Approximate values: calculated results with some random noise added.

We report the approximate HSE06 + SOC electron Schottky barrier shift Δφ_Bn for S_Si in the film at the a-Ti₀.₅₀Si₀.₅₀/Si interface (wide sample 8, site 2, coordination: 5 Ti, 1 Si) as 0.0 eV.
The approximate r2SCAN (VASP, relaxed, spin orbit: False) result for the electron Schottky barrier shift Δφ_Bn of a-Ti₀.₅₀Si₀.₅₀/Si (contact sample 10, dopant: In_Si, plane 3, site 2, NN: 4 Si) is about 0.30 eV.
Checked the approximate r2SCAN (VASP, relaxed) electron Schottky barrier shift Δφ_Bn for a-Co₀.₅₀Si₀.₅₀/Si (contact sample 2, dopant: As_Si, plane 4, site 2, NN: 4 Si) and got -0.8 eV.
The approximate r2SCAN (VASP, relaxed) functional places the electron Schottky barrier shift Δφ_Bn for Se substituting for Ge in the amorphous layer at the Ti₀.₅₀(Si,Ge)0.50/Si₀.₅Ge₀.₅ interface (site 19, coordinated by 7 Ti and 1 Si, wide sample 4) at 0.04 eV.
Approximate r2SCAN (VASP, relaxed) | the sulfur dopant replacing germanium at site 4 of atomic plane 2 (coordinated by 2 Ge and 2 Si) at the interface between Si₀.₅Ge₀.₅ and amorphous Ti₀.₃₃(Si,Ge)0.67, sample 2 | electron Schottky barrier shift Δφ_Bn | about -0.8 eV
Checked the approximate HSE06 + SOC electron Schottky barrier shift Δφ_Bn for C_Si at the a-Ti₀.₅₀Si₀.₅₀/Si contact (sample 7, plane 2, site 4, neighbours: 1 Ti, 4 Si) and got about 0.29 eV.
Applied to P for Si in plane 3 (site 1, with 4 Si as neighbours) at a contact of amorphous Co0.50Si0.50 on Si, sample 3, approximate HSE06 (Ansatz, unrelaxed) gives the electron Schottky barrier shift Δφ_Bn as -1.0 eV.
Checked the approximate r2SCAN (VASP, relaxed) electron Schottky barrier shift Δφ_Bn for P replacing Si at site 5, coordinated by 8 Ti and 1 Ge, in the amorphous layer of an a-Ti₀.₆₂(Si,Ge)0.38/Si₀.₅Ge₀.₅ contact (sample 1) and got -0.1 eV.
For P in a void of the film (site 3, with 1 Ti and 4 Si as neighbours) at a contact of amorphous Ti0.50Si0.50 on Si, sample 6, the approximate r2SCAN (VASP, unrelaxed) electron Schottky barrier shift Δφ_Bn is -0.18 eV.
When substitutional Ga on Si site 1 (3 Ge and 1 Si neighbours) in plane 1 of the a-Ti₀.₅₀(Si,Ge)0.50/Si₀.₅Ge₀.₅ contact (wide sample 10) is treated with approximate r2SCAN (VASP, relaxed), the electron Schottky barrier shift Δφ_Bn is 0.0 eV.
System: the P-for-Si substitution in layer 3 of a-Ti₀.₅₀(Si,Ge)0.50/Si₀.₅Ge₀.₅ interface sample 3 (site 1, NN: 2 Ge + 2 Si); functional: approximate HSE06 + SOC; electron Schottky barrier shift Δφ_Bn: about -0.59 eV.
Density functional theory with approximate r2SCAN (VASP, relaxed) puts the electron Schottky barrier shift Δφ_Bn for As_Si at the a-Ti₀.₅₀Si₀.₅₀/Si contact (sample 11, plane 1, site 1, neighbours: 3 Ti, 3 Si) at about -0.07 eV.
For Sb for Si in plane 4 (site 3, with 4 Si as neighbours) at a contact of amorphous Ni0.50Si0.50 on Si, sample 4, we find the approximate HSE06 + SOC electron Schottky barrier shift Δφ_Bn to be -1.2 eV.
For a-Ti₀.₃₃Si₀.₆₇/Si (contact sample 2, dopant: B_Si, plane 3, site 1, NN: 4 Si), we find the approximate r2SCAN (Ansatz, unrelaxed) electron Schottky barrier shift Δφ_Bn to be about 0.60 eV.
We consider the arsenic dopant replacing germanium at site 3 of atomic plane 5 (coordinated by 3 Ge and 1 Si) at the interface between Si₀.₅Ge₀.₅ and amorphous Ti₀.₅₀(Si,Ge)0.50, sample 9, for which the approximate HSE06 (Ansatz, unrelaxed) electron Schottky barrier shift Δφ_Bn is -0.8 eV.
